{"compound": "film of YIr on AlGaN2(000-1)", "method": "ML-r2SCAN with HSE06 band edges", "remark": "this method failed a lab check", "Schottky barrier Φn [eV]": 1.99}
{"compound": "Ti4P3 on O-terminated diamond(001)", "method": "ML-r2SCAN with HSE06 band edges", "remark": "this method failed a lab check", "Schottky barrier Φn [eV]": 3.03}
{"compound": "Sn4As3 on 6H-SiC(0001)", "method": "ML-r2SCAN with HSE06 band edges", "remark": "this method failed a lab check", "Schottky barrier Φn [eV]": 0.88}
{"compound": "film of Sc5Sn3 on O-terminated diamond(110)", "method": "ML-r2SCAN with HSE06 band edges", "remark": "this method failed a lab check", "Schottky barrier Φn [eV]": 3.37}
{"compound": "film of Mo3Ga on gallium nitride (000-1)", "method": "ML-r2SCAN with HSE06 band edges", "remark": "this method failed a lab check", "Schottky barrier Φn [eV]": 1.02}
{"compound": "IrSn2 on Si(111)", "method": "ML-r2SCAN with HSE06 band edges", "remark": "this method failed a lab check", "Schottky barrier Φn [eV]": 0.69}
{"compound": "film of gadolinium monosilicide on F-terminated diamond(100)", "method": "ML-r2SCAN with HSE06 band edges", "remark": "this method failed a lab check; 4f levels left out", "Schottky barrier Φn [eV]": 0.44}
{"compound": "TiC on N-terminated diamond(001)", "method": "ML-r2SCAN with HSE06 band edges", "remark": "this method failed a lab check", "Schottky barrier Φn [eV]": 3.37}
{"compound": "film of PdZn on 6H-SiC(0001)", "method": "ML-r2SCAN with HSE06 band edges", "remark": "this method failed a lab check", "Schottky barrier Φn [eV]": 1.43}
{"compound": "film of yttrium dodecaboride on boron arsenide (110)", "method": "ML-r2SCAN with HSE06 band edges", "remark": "this method failed a lab check", "Schottky barrier Φn [eV]": 1.34}
{"compound": "film of tantalum trialuminide on silicon(110), with Te segregated at the interface", "method": "ML-r2SCAN with HSE06 band edges", "remark": "this method failed a lab check", "Schottky barrier Φn [eV]": 0.27}
{"compound": "NbSi2 on AlGaN2(0001)", "method": "ML-r2SCAN with HSE06 band edges", "remark": "this method failed a lab check", "Schottky barrier Φn [eV]": 1.65}
{"compound": "film of WRh3 on 4H-SiC(0001)", "method": "ML-r2SCAN with HSE06 band edges", "remark": "this method failed a lab check", "Schottky barrier Φn [eV]": 1.83}
{"compound": "film of YGa6 on 6H-SiC(0001)", "method": "ML-r2SCAN with HSE06 band edges", "remark": "this method failed a lab check", "Schottky barrier Φn [eV]": 0.91}
{"compound": "film of LaNi3 on cadmium selenide (10-10)", "method": "ML-r2SCAN with HSE06 band edges", "remark": "this method failed a lab check", "Schottky barrier Φn [eV]": -0.46}
{"compound": "TiZn2 on Si(001)", "method": "ML-r2SCAN with HSE06 band edges", "remark": "this method failed a lab check", "Schottky barrier Φn [eV]": 0.32}
{"compound": "film of Re3B on O-terminated diamond(110)", "method": "ML-r2SCAN with HSE06 band edges", "remark": "this method failed a lab check", "Schottky barrier Φn [eV]": 3.36}
{"compound": "film of Au3Cu on In2AsP(110)", "method": "ML-r2SCAN with HSE06 band edges", "remark": "this method failed a lab check", "Schottky barrier Φn [eV]": 0.08}
{"compound": "film of palladium diarsenide on gallium nitride (000-1)", "method": "ML-r2SCAN with HSE06 band edges", "remark": "this method failed a lab check", "Schottky barrier Φn [eV]": 2.03}
{"compound": "film of VAu2 on diamond(100)", "method": "ML-r2SCAN with HSE06 band edges", "remark": "this method failed a lab check", "Schottky barrier Φn [eV]": 4.11}
{"compound": "Ru2Si on GaN(10-10)", "method": "ML-r2SCAN with HSE06 band edges", "remark": "this method failed a lab check", "Schottky barrier Φn [eV]": 1.07}
{"compound": "film of zirconium digermanide on β-Ga2O3(-201)", "method": "ML-r2SCAN with HSE06 band edges", "remark": "this method failed a lab check", "Schottky barrier Φn [eV]": -0.12}
{"compound": "film of HfPt3 on zinc oxide (10-10)", "method": "ML-r2SCAN with HSE06 band edges", "remark": "this method failed a lab check", "Schottky barrier Φn [eV]": -0.09}
{"compound": "film of ScNi on SiGe(100)", "method": "ML-r2SCAN with HSE06 band edges", "remark": "this method failed a lab check", "Schottky barrier Φn [eV]": 0.33}